- bismuth gallium oxide Bi25GaO39 (P1, triclinic): ML-r²SCAN+rVV10 formation energy per atom -1.4 eV atom⁻¹